Estimates, from a fitted model

# ML-estimated bulk modulus [gigapascals]; ML-estimated thermal conductivity [W/(m K)]
Ca3Ta6S11 = 96 4.08
Ni2FeO4 = 173 8.0
K2GaI5 = 11.1 0.489
EuSF = 91 2.62
CaSn2 = 39.3 11.4
MnSiIr = 169 9.0
TmB2Ir2 (C2/c) = 209 20.6
Pd0.99Se0.0093Te0.3007Bi0.7 = 91 13.0